Formula  Symmetry  Theory  Shear modulus [GPa]
magnesium manganese oxide (Mg<sub>3</sub>MnO<sub>4</sub>)  Cmmm  ML-r2SCAN+U  112